Formula & Space group & Case & Functional & Remark & Result \\
\hline
Ba₄As₂O (101)/BiAlO₃ (112̄0) & - & - & ML-r²SCAN+rVV10 & this method failed a lab check & work of separation per unit area 1.59 J m-2 \\
NiSi (111)/Nd₂O₂Se (011̄1), lattice match 2 & - & - & ML-r²SCAN+rVV10 & this method failed a lab check & work of separation per unit area 1.41 J m-2 \\
Pm-3m NdCd(110) on R-3m Bi2Se3(0001) & - & - & ML-r²SCAN+rVV10 with HSE06 band edges & this method failed a lab check; 4f levels left out & Schottky barrier Φn -0.65 eV \\
melt-quenched amorphous Ge₀.₃₈Sb₀.₃₁Se₀.₃₁ & - & - & ML-r²SCAN & a learned potential made the glass & static dielectric constant 28.0 \\
Ba₂P₂S₆ (barium hexathiodiphosphate(IV)) & P31m, no. 157 & (101̄0) facet & ML-r²SCAN+rVV10 & - & surface energy per unit area 0.36 J m-2 \\
Sr₂V₃Mo₂N₇ & C2/m, no. 12 & neutral N vacancy (Vac_N), N-rich & ML-r²SCAN & - & E_form 2.06 eV \\
Ba₃GeS₄ & Pmm2, no. 25 & Ba diffusion via vacancies, ion charge: 2, path: the easiest & ML-HSE06 on a learned potential's paths & - & Em 1.03 eV \\
body-centered cubic columbium & - & Ag at infinite dilution & ML-r²SCAN & - & impurity solution energy relative to its pure element 0.70 eV \\